Q: What does ML-r2SCAN+rVV10 with HSE06 band edges give for a film of Ca₂ZnN₂(001) (I4/mmm) on Cu₃NbSe₄(100) (P-43m)?
A: The valence offset (film less substrate) is 1.51 eV.

Task: estimate the ML-r2SCAN+rVV10 with HSE06 band edges result for C2/c Nb2O5(100) on P-4m2 InGaP2(001) [zincblende (100)].
Answer: valence offset (film less substrate) -3.40 eV

Task: estimate the ML-r2SCAN+rVV10 with HSE06 band edges result for a film of CdCN₂(01-12) (R-3m) on PdP₂O₆(010) (Pmna).
Answer: valence offset (film less substrate) 1.83 eV

Q: What does ML-r2SCAN+rVV10 with HSE06 band edges give for a film of SrZrO₃(010) (Pnma) on Al₂O₃(01-12) (R-3c)?
A: The valence offset (film less substrate) is 0.33 eV.

Task: estimate the ML-r2SCAN+rVV10 with HSE06 band edges result for a film of BeTe(110) (F-43m) on ZrO₂(110) (Fm-3m).
Answer: valence offset (film less substrate) 3.56 eV

Q: What does ML-r2SCAN+rVV10 with HSE06 band edges give for a film of GaSe(0001) (P6₃/mmc) on BiFeO₃(11-20) (R3c)?
A: The valence offset (film less substrate) is 1.43 eV.

Task: estimate the ML-r2SCAN+rVV10 with HSE06 band edges result for a film of SrSnO₃(010) (Pnma) on Si₂N₂O(110) (Cmc2₁), lattice match 2.
Answer: valence offset (film less substrate) -0.51 eV

Q: What does ML-r2SCAN+rVV10 with HSE06 band edges give for a film of SiO₂(001) (I-42d) on CuInS₂(101) (I-42d)?
A: The valence offset (film less substrate) is -3.80 eV.

Task: estimate the ML-r2SCAN+rVV10 with HSE06 band edges result for a film of MoS₂(0001) (P6₃/mmc) on 4H SiC(10-10).
Answer: valence offset (film less substrate) 0.71 eV

Q: What does ML-r2SCAN+rVV10 with HSE06 band edges give for a film of SnS₂(0001) (P-3m1) on YAlO₃(100) (Pnma), lattice match 2?
A: The valence offset (film less substrate) is 0.56 eV.

Task: estimate the ML-r2SCAN+rVV10 with HSE06 band edges result for Fm-3m Mg2Si(110) on P-3m1 ZrS2(0001).
Answer: valence offset (film less substrate) 1.24 eV

Q: What does ML-r2SCAN+rVV10 with HSE06 band edges give for a film of KSmS₂(10-14) (R-3m) on SiSe₂(010) (Ibam) (remark: 4f levels left out)?
A: The valence offset (film less substrate) is 0.99 eV.

Task: estimate the ML-r2SCAN+rVV10 with HSE06 band edges result for a film of CdCN₂(11-20) (R-3m) on LaIrO₃(10-14) (R-3c).
Answer: valence offset (film less substrate) -0.90 eV

Q: What does ML-r2SCAN+rVV10 with HSE06 band edges give for P-4m2 AlInAs2(112) [zincblende (110)] on P-4m2 AlGaAs2(112) [zincblende (110)]?
A: The valence offset (film less substrate) is 0.04 eV.

Task: estimate the ML-r2SCAN+rVV10 with HSE06 band edges result for a film of MgBr₂(0001) (P-3m1) on Th₂N₂Te(101) (I4/mmm), lattice match 2.
Answer: valence offset (film less substrate) -4.92 eV

Task: estimate the ML-r2SCAN+rVV10 with HSE06 band edges result for a film of NaBr(100) (Fm-3m) on Ca₄P₂O(001) (I4/mmm).
Answer: valence offset (film less substrate) -2.80 eV